These calculated values have been blurred a little, so none is exact.

The entry for the As impurity occupying Si site 11 in the amorphous Ti0.50Si0.50 contact film on Si (sample 14, neighbouring atoms: 8 Ti and 1 Si) records the approximate HSE06+SOC ΔE_seg (bulk reference) as -0.96 eV.
Within approximate r2SCAN, the 3D migration barrier for migration of the Sn_Ga–V_Ga pair in zinc-blende GaSb (F-43m, cubic, q=-2) comes to 1.71 eV.
Within approximate r2SCAN with HSE06 band edges, the p-type SBH for ScB2/Ge(001) (remark: this method failed its lab check) comes to 0.48 eV.
Approximate HSE06 | B on Al's site next to interstitial H in wurtzite AlN (P63mc) | association energy (neutral pair from neutral constituents, energy cost of separating the pair) | about 1.09 eV
With the approximate r2SCAN functional, the ΔE_seg (bulk Si → interface) for the Si/Si0.75Ge0.25(001) heterostructure with Pb replacing an interfacial Ge or Si atom (0.83×10¹⁴ per cm²) (remark: the alloy is an ordered stand-in) works out to 0.01 eV.
According to approximate HSE06, the association energy (Fermi level at the conduction band minimum, energy cost of separating the pair) for the complex formed by scandium-site silicon and a hydrogen interstitial in cubic Sc2O3 (Ia-3, cubic) equals about -0.5 eV.
The table lists the approximate HSE06 max. ETS over solute jumps for migration of the P_Te–V_Te pair in zinc-blende ZnTe (F-43m, cubic, q=+1) as 1.9 eV.
With the approximate HSE06+SOC functional, the conduction band offset Ec(In0.0625Al0.1875Ga0.75As0.75P0.25) − Ec(Ge) for Ge/In0.0625Al0.1875Ga0.75As0.75P0.25 on Ge(110) (remark: this method failed a lab check: barrier for electrons) works out to about 0.22 eV.
Going by approximate r2SCAN, the 3D migration barrier for aluminum hopping between interstitial positions in zinc-blende GaAs (F-43m, cubic, q=+3) should be about 0.8 eV.
What does approximate r2SCAN give for the solute-vacancy binding energy (positive when binding is favorable) of migration of the Ni_Pt–V_Pt pair in fcc Pt (Fm-3m, cubic)? about 0.05 eV.
In the approximate r2SCAN description of gold hopping between interstitial positions in wurtzite AlN (P63mc, hexagonal, q=-1), the upper bound on the 3D migration barrier is about 1.7 eV.
